Estimated by a model fitted to DFT

According to ML-estimated HSE06, a nearest-neighbor pair of a P atom occupying an O site and Fe in place of one Al atom in α-Al2O3 (remark: shallow levels aren't counted) has an energy of the +1/0 transition above the valence band top of 2.68 eV.

At the ML-estimated HSE06 level, the 1NN complex of a single Ca atom replacing Hf with one H atom in an interstitial position in ferroelectric orthorhombic HfO2 (remark: shallow levels aren't counted) shows a thermodynamic -1/-3 level above the valence band of 4.31 eV.

According to ML-predicted HSE06, the P-on-Si substitution directly beside substitutional Be on the Si site in 3C-SiC (remark: shallow levels aren't counted) has a (0/-1) level measured from the valence band maximum of 0.82 eV.

At the ML-estimated HSE06 level, a nearest-neighbor pair of a Nb_Ga substitution and a Ca_Ga substitution in β-Ga2O3 (remark: shallow levels aren't counted) shows a ε(0/-1) − E_V of 4.02 eV.